A machine-learned model estimated all of the following values to approximate the stated functional; they are not calculations or measurements. Some random noise has been added.

Applied to a complex of the H_i defect and interstitial Mo at nearest-neighbour separation in 3C-SiC, ML-HSE06 gives the defect binding energy (pair and separate parts all uncharged, positive means bound) as 1.61 eV.
[ML-HSE06] The association energy (energy released on pairing, with all species neutral) for Sb at a site normally held by O as a nearest neighbour of interstitial Au in α-Al2O3 is 1.7 eV.
With ML-HSE06, the defect-pair binding energy for the nearest-neighbour pair of an interstitial Cu atom and Bi substituting for C in C (Fd-3m) (remark: all defects neutral) is 0.7 eV.
According to ML-HSE06, the pairwise binding energy for the first-neighbour pair formed by In on the Ge sublattice and the Ge monovacancy in GeO2 (P3121) (remark: all defects neutral) equals 3.7 eV.
In the ML-HSE06 description of the Pd_Ga substitutional defect immediately neighbouring the P_O substitutional defect in β-Ga2O3, the pair binding energy (energy of the isolated neutral defects minus that of the neutral pair) is 0.5 eV.
Q: What is the ML-HSE06 neutral complex binding energy for one Sc atom in place of a host Si atom adjacent to an extra vanadium atom between lattice sites in Si2N2O (Cmc21)? A: about 6.06 eV.
What does ML-HSE06 give for the complex binding energy (sum of the two neutral formation energies minus that of the neutral pair) of the H interstitial and Cu substituting for Zr on neighbouring sites in monoclinic ZrO2? 4.57 eV.
The ML-HSE06 result for the neutral-pair binding energy of InGaAs2 containing the Pt_Ga substitutional defect and the Cu_In substitutional defect as nearest neighbours is about -0.5 eV.
ML-HSE06 puts the binding energy (cost of moving the two defects far apart, all species neutral) for Si3N4 (P63/m) containing a single Zn interstitial and interstitial Mn as nearest neighbours at 1.9 eV.
Our ML-HSE06 estimate of the pairing energy (isolated neutral defects minus neutral pair, positive if bound) for the first-neighbour pair formed by Ni substituting for Mg and an empty Mg lattice site in rock-salt MgO is about 3.5 eV.
For the Nb_Ga substitutional defect directly beside Co substituting for Ga in zinc-blende GaAs, we find the ML-HSE06 defect binding energy (pair and separate parts all uncharged, positive means bound) to be about 1.0 eV.
Result for a single P atom replacing O in the first coordination shell of Sb occupying one Zr site in monoclinic ZrO2 (remark: all defects neutral), ML-HSE06 level, binding energy: 4.1 eV.
For a system consisting of Ag on the Mo sublattice next to one C atom in place of a host S atom in monolayer MoS2, the ML-HSE06 binding energy (neutral pair relative to its separate neutral parts, positive if bound) is 1.7 eV.
Applied to Ag at an interstitial site as a nearest neighbour of Hf substituting for Al in rhombohedral LaAlO3, ML-HSE06 gives the pair stabilization energy (energy saved by combining two neutral defects into a neutral complex) as 1.0 eV.
Checked the ML-HSE06 pair binding energy (neutral charge states, negative if unbound) for a complex of one Cl atom in place of a host Te atom and substitutional Se on the Te site at nearest-neighbour separation in zinc-blende ZnTe and got 0.4 eV.
The ML-HSE06 result for the defect-defect binding energy of Ga on the Ti sublattice next to the Al interstitial in anatase TiO2 (remark: all defects neutral) is 4.0 eV.
For an added Au atom on top of the layer immediately neighbouring the C_W substitutional defect in monolayer WSe2, ML-HSE06 gives the neutral complex binding energy as 2.5 eV.
